Estimates, from a fitted model

ML-estimated band gap [eV]
CrSnO3 1.90
P1.94Sb0.06Pt 0.55
RbGd(PSe3)2 2.33
LiBr0.67I0.33 6.33
GdMo16O44 1.41
NdCl0.9Br0.1O 4.80
Ba3O2Se 3.25
Cu3NbS3.76Se0.24 2.52
Cs2Se8BeSn3 2.03
Na10Ge2Ir4S4O27 2.92
Ag2WO3.98S0.02 3.17
BaAgAs5Se5S4 1.54
SrSnN2 1.83
Li0.09Zn0.9Ge1.1Ga0.91N3 3.13
K0.03Rb1.97VCuSe4 1.42
Lu6TiFe5Te12S4 0.36